Estimated by a model fitted to DFT

Calculations on rutile-type RuO<sub>2</sub>(100) on a cubic CoGa(110) substrate with estimated r²SCAN+rVV10 yield a W<sub>sep</sub> of 2.1 J/m^2. Calculations on cubic Fe(110) on an orthorhombic P<sub>2</sub>O<sub>5</sub>(100) substrate with estimated r²SCAN+rVV10 (remark: this method failed a lab check: work of separation) yield a W<sub>sep</sub> of 0.5 J/m^2. Calculations on Fm-3m La(100) on P42/mnm MoO2(100) with estimated r²SCAN+rVV10 yield a W<sub>sep</sub> of 3.3 J/m^2. With estimated r²SCAN+rVV10, we obtain for Fm-3m Co2FeAl(110) on Fd-3m Ge(110) (remark: this method failed a lab check: work of separation) a W<sub>sep</sub> of 3 J/m^2.